Estimated by a model fitted to DFT

P6<sub>3</sub>/mmc La(0001)/P6/mmm BaAg<sub>5</sub>(10-10) interface
functional: estimated r2SCAN+rVV10
separation work: 2.12 J/m2

Im-3m Li(100)/Fd-3m HfMo<sub>2</sub>(100) interface
functional: estimated r2SCAN+rVV10
separation work: 2.3 J/m2

F-43m InAs(110)/R-3m RbHoSe<sub>2</sub>(10-14) interface
functional: estimated r2SCAN+rVV10
separation work: 0.44 J/m2

Fm-3m Cu(100)/Fd-3m LuIr<sub>2</sub>(100) interface
functional: estimated r2SCAN+rVV10
separation work: 3.63 J/m2

P-3m1 BaMg<sub>2</sub>Bi<sub>2</sub>(0001)/P6<sub>3</sub>/mmc Li<sub>3</sub>P(0001) interface
functional: estimated r2SCAN+rVV10
separation work: 0.88 J/m2

Pm-3m Ti<sub>3</sub>InN(100)/P6<sub>3</sub>/mmc Cr<sub>2</sub>AlC(0001) interface
functional: estimated r2SCAN+rVV10
separation work: 4.45 J/m2

Fm-3m NaBr(100) on I41/a SrMoO4(001)
functional: estimated r2SCAN+rVV10
separation work: 0.31 J/m2

Pm-3m TlBr(110) on P-3m1 CaI2(0001)
functional: estimated r2SCAN+rVV10
separation work: 0.21 J/m2

Pm-3m Ti<sub>3</sub>AlN(110)/Fd-3m Ge(100) interface
functional: estimated r2SCAN+rVV10
remark: this method failed a lab check: work of separation
separation work: 4.18 J/m2

Ibam Ba<sub>2</sub>ZnSb<sub>2</sub>(011)/P4<sub>2</sub>/mnm TiO<sub>2</sub>(110) interface
functional: estimated r2SCAN+rVV10
separation work: 0.94 J/m2

R-3m CuGaO<sub>2</sub>(01-12)/C2/c Li<sub>3</sub>TaO<sub>4</sub>(001) interface
functional: estimated r2SCAN+rVV10
separation work: 1.53 J/m2

R-3m B<sub>13</sub>C<sub>2</sub>(0001)/Pm-3m TaIr<sub>3</sub>(111) interface
functional: estimated r2SCAN+rVV10
separation work: 5 J/m2

R-3m CuRhO<sub>2</sub>(01-12)/Fm-3m RbCl(100) interface
functional: estimated r2SCAN+rVV10
separation work: 0.61 J/m2

P6<sub>3</sub>/mmc Os(0001)/Pm-3m KTaO<sub>3</sub>(100) interface
functional: estimated r2SCAN+rVV10
remark: this method failed a lab check: work of separation
separation work: 0.61 J/m2

Fm-3m TaN(100)/P6<sub>3</sub>/mmc PtSb(10-10) interface
functional: estimated r2SCAN+rVV10
separation work: 1.33 J/m2

I4/mmm MoSi<sub>2</sub>(001)/P-6m2 NbN(10-11) interface
functional: estimated r2SCAN+rVV10
separation work: 3.46 J/m2